- ScZn/InAs(100) interface: ML-r2SCAN with HSE06 band edges (remark: this method failed a lab check) electron barrier -0.6 eV
- HfMo2 on AlGaN2(000-1): ML-r2SCAN with HSE06 band edges (remark: this method failed a lab check) electron barrier 1.2 eV